In place of calculations or measurements, all entries below give a machine-learned model's estimate of what the named method would yield. Some random noise has been added.

Our surrogate r2SCAN estimate of the impurity-modified work of separation for the Pt(111)-on-O-ended PtCoO2(0001) (delafossite structure) interface carrying B at a dose of 8.3e14 cm^-2 (remark: not checked against measurements) is 2.7 J/m2.
In the surrogate r2SCAN+rVV10 description of Cd(0001)/Al-ended aluminium diboride-type AlB2(0001) with S at 1.00 monolayer coverage between film and substrate (remark: this method has passed no lab check, and failed one on pairs that react), the relaxed work of separation is about 0.6 J/m2.
The table lists the surrogate r2SCAN relaxed work of adhesion for the Al(001)/β-gallia-type Ga2O3(010) boundary decorated with a sheet density of 4.4e14 F atoms per cm² (remark: not checked against measurements) as 2.02 J/m².
For reference, the surrogate r2SCAN+rVV10 relaxed work of separation for the Ir(001)-on-rutile-type IrO2(101) interface carrying 10.9 C atoms per square nanometre (remark: this method has passed no lab check, and failed one on pairs that react) is about 3.3 J/m².
The predicted relaxed interfacial work of separation for the interface between Nb(110) and rock salt-type MgO(001) containing C at 8.5 atoms per nm² (remark: this method failed a lab check: a work of adhesion's change between two substrates), using surrogate r2SCAN+rVV10, is 0.60 J/m².
Evaluating the work of separation (relaxed separated slabs minus the joined interface, per unit area, with the impurity on its preferred side) for the Ag(111)-on-delafossite-type PdCoO2(01-12) interface carrying 0.25 ML of H (remark: this method has passed no lab check, and failed one on pairs that react) with surrogate r2SCAN+rVV10 gives 1.5 J/m².
